{"compound": "NiReMo3Ta3", "space_group": "Ia-3", "method": "ML-r²SCAN", "rigidity modulus [GPa]": 111}
{"compound": "monolayer ZrS3 on HfN(100)", "method": "ML-r2SCAN+rVV10 with HSE06 band edges", "remark": "this method failed a lab check", "electron injection barrier [eV]": 0.14}
{"compound": "Ga-Ge-As metallic glass (6 at.% Ge and 5 at.% As, balance Ga)", "method": "an ML model of a learned potential", "density (d) [g cm⁻³]": 4.75}
{"compound": "Al3YN4", "space_group": "Cm", "system": "substitutional Mg impurity at the Y site", "method": "ML-r2SCAN with HSE06 band edges", "remark": "further charges may be stable", "ε(−/0) − Ev [eV]": 1.28}
{"compound": "YNi2 (100) on a Bi2MgO6 (110) substrate", "method": "ML-r2SCAN+rVV10", "remark": "this method failed a lab check", "separation work [J/m^2]": 6.14}
{"compound": "Ga0.5Al0.5As/Sn0.125Si0.875 heterostructure on a (001) Si0.875Ge0.125 substrate", "method": "ML-HSE06 + SOC", "remark": "this method failed a lab check", "VBO (Al0.5Ga0.5As relative to Si0.875Sn0.125) [eV]": -0.29}
{"compound": "Sn3ReCaK6Cl18", "space_group": "P2_1", "method": "ML-r2SCAN+rVV10", "conduction-band effective mass [m₀]": 11.8}
{"compound": "W", "space_group": "Pm-3n", "system": "isolated Y impurity", "method": "ML-r²SCAN", "impurity solution energy relative to its pure element [eV]": 2.91}
{"compound": "GaCuTe2", "space_group": "I-42d", "system": "neutral Te-site vacancy, μ_Te at the Te-rich limit", "method": "ML-r²SCAN", "E_f [eV]": 2.73}
{"compound": "NiCoZn (211)", "space_group": "Imma", "method": "ML-r²SCAN", "WF [eV]": 4.58}
{"compound": "Rh3Cu2Ga4In3Mg21", "space_group": "C2/m", "method": "ML-r²SCAN", "bulk elastic modulus [GPa]": 58}
{"compound": "P-3m1 CaCd2P2(0001) on R-3m RbSmO2(0001)", "method": "ML-r2SCAN+rVV10 with HSE06 band edges", "remark": "4f levels left out", "VBO (CaCd2P2 relative to RbSmO2) [eV]": -0.59}
{"compound": "Bi2Se3", "space_group": "C2/m", "system": "substitutional As impurity at the Se site, growth conditions most conducive to defect formation", "method": "ML-r2SCAN+rVV10 with HSE06 band edges", "remark": "further charges may be stable", "ΔHf (EF = E_VBM + Eg/2) [eV]": 0.82}
{"compound": "a-Si:H (28 at.% H, mass density 1.854 g cm⁻³)", "method": "ML-r²SCAN", "remark": "a learned potential made the glass", "zero-frequency dielectric constant": 10.6}
{"compound": "K4ZrO4", "space_group": "P-1", "system": "(110) surface", "method": "ML-r²SCAN", "γ_surf [J/m^2]": 0.37}
{"compound": "CuI in bilayer form", "method": "ML-r2SCAN+rVV10", "remark": "this method failed a lab check", "interfacial work of separation [J/m^2]": 0.255}
{"compound": "Pd2EuP2", "space_group": "I4/mmm", "method": "ML-r²SCAN", "enthalpy of formation [eV per atom]": -0.98}
{"compound": "Re (0001)/Ta2Si (101)", "method": "ML-r2SCAN+rVV10", "remark": "this method failed a lab check", "ideal work of separation (W_sep) [J/m^2]": 5.00}
{"compound": "a-HfON (39.6 at.% Hf, 23 at.% O and 37.5 at.% N)", "method": "ML-r²SCAN", "remark": "a learned potential made the glass", "zero-frequency dielectric constant": 25.9}
{"compound": "OsCa2Na3O6", "space_group": "C2/m", "method": "ML-r²SCAN", "effective mass (holes) [m₀]": 7.8}
{"compound": "Hg4Sc3B4 (10-11)", "space_group": "P-3m1", "method": "ML-r²SCAN", "WF [eV]": 3.91}
{"compound": "Ni(001) on Ta2O5(111) (B-type pentoxide structure)", "method": "ML-r2SCAN+rVV10 with HSE06 band edges", "electron injection barrier [eV]": 1.11}
{"compound": "Ru10Ir2Sc6Zr3Ba3", "space_group": "C2/m", "method": "ML-r²SCAN", "plasma energy [eV]": 3.18}
{"compound": "Ge(CO3)2", "space_group": "Pa-3", "method": "ML-HSE", "electronic part of the relative permittivity (εel)": 2.67}